Machine-learning estimates, not calculations

Crystal  Functional  Remark  Work of separation W_sep [J/m²]
F4̄3m CdS(100)/I4̄2m Cu₂CdGeSe₄(001) junction  estimated r2SCAN+rVV10  -  1.13
P6₃/mmc NbSe₂(0001)/R3̄m SrNiF₆(112̄0) junction  estimated r2SCAN+rVV10  this method failed a lab check: work of separation  0.33
P4/mmm FePt(101)/P6/mmm YSi₂(101̄0) junction  estimated r2SCAN+rVV10  -  3.25
Pca2₁ HfO₂(100)/P6₃mc AlN(101̄0) junction  estimated r2SCAN+rVV10  -  2.26
Pnma Co2Si(100) on I4/mmm VNi3(001)  estimated r2SCAN+rVV10  -  6.04
I4mm Pb₂ZrTiO₆(110) [perovskite (100)]/I4/mcm RbN₃(112) junction  estimated r2SCAN+rVV10  -  0.81
Pnma Pt₂Ge₃(201)/Fm3̄m LaBi(100) junction  estimated r2SCAN+rVV10  -  1.38
Fm3̄m ScB₁₂(110)/Pm3̄m K₃OI(110) junction  estimated r2SCAN+rVV10  this method failed a lab check: work of separation  1.6
Fm-3m Ca(111) on P212121 BaSiO3(001)  estimated r2SCAN+rVV10  this method failed a lab check: work of separation  0.7
Pm3̄m HoHg(110)/Fd3̄m Si(111) junction  estimated r2SCAN+rVV10  this method failed a lab check: work of separation  2.59
P6/mmm ZrB₂(0001)/Fd3̄m YNi₂(111) junction  estimated r2SCAN+rVV10  -  4.69
Fd-3m LiZn(100) on Fm-3m TiN(100)  estimated r2SCAN+rVV10  -  2.03
P6₃/mmc Co(101̄1)/Cmc2₁ Ge₂ON₂(100) junction  estimated r2SCAN+rVV10  this method failed a lab check: work of separation  2.49
Im3̄m Ta(110)/Im3̄m Cs(100) junction  estimated r2SCAN+rVV10  -  0.87
4H SiC(101̄0)/R3̄c Fe₂O₃(101̄1) junction  estimated r2SCAN+rVV10  -  2.65
P6/mmm CoSn(202̄1)/Fddd TiGe₂(111) junction  estimated r2SCAN+rVV10  -  2.69
P-3m1 Ni2In3(01-11) on Fm-3m PaN(100)  estimated r2SCAN+rVV10  -  1.82
CuAl2-structured Ta₂Si(112)–Ca(111) interface  estimated r2SCAN+rVV10  this method has passed no lab check, and failed one on pairs that react  2.31
P4/mmm CoPt(101)/Im3̄m Li(100) junction  estimated r2SCAN+rVV10  -  2.63
Pnma SrHfO3(010) on I4mm BaSrTi2O6(110) [perovskite (100)]  estimated r2SCAN+rVV10  -  3.11
Fd3̄m MgAl₂O₄(100)/I4₁/a BaWO₄(001) junction  estimated r2SCAN+rVV10  -  1.91
P4̄3m Cu₃VSe₄(100)/F4̄3m GaAs(100) junction  estimated r2SCAN+rVV10  -  1.02
P3̄1c Ti₃O(0001)/C2/m TaAs₂(101̄) junction  estimated r2SCAN+rVV10  -  3.3
Pm3̄m TbHg(111)/Pnnm FeAs₂(001) junction  estimated r2SCAN+rVV10  this method failed a lab check: work of separation  2.86
P6/mmm HfB₂(101̄1)/Ccce AuSn₄(001) junction  estimated r2SCAN+rVV10  -  1.72
P4/mcc NbTe₄(111)/P6₃/mmc Pm(0001) junction  estimated r2SCAN+rVV10  -  2.25
P6₃/mmc WB₂(101̄2)/Pm3̄m TiRu(100) junction  estimated r2SCAN+rVV10  -  5.09
P6/mmm VB₂(101̄2)/P2₁/m Ir₄Si₅(001) junction  estimated r2SCAN+rVV10  -  4.03
Fd-3m YPt2(100) on Pnma Cr3C2(001)  estimated r2SCAN+rVV10  -  3.48
I4/mmm Y₂BiO₂(001)/Pm3̄n V₃Si(100) junction  estimated r2SCAN+rVV10  -  2.64
I4̄3d Sc₄C₃(110)/P4mm BaTiO₃(110) junction  estimated r2SCAN+rVV10  -  2.15
orthorhombic perovskite-structured CaTiO₃(001)–Sc(0001) interface  estimated r2SCAN+rVV10  this method failed a lab check: a work of adhesion's change between two substrates  2.63